ML-r2SCAN gives MgPt₂ (space group No. 139) a B0 of 175 GPa.
ML-r²SCAN+rVV10 predicts that Ga₂SiS₂F₂₂ (space group No. 5) has a B0 of 17 GPa.
ML-r2SCAN gives Lu₃Mn₃CuGe₂ (space group No. 189) a B0 of 86 GPa.
ML-r2SCAN predicts that SrY₃Br₈ (space group No. 221) has a B0 of 31 GPa.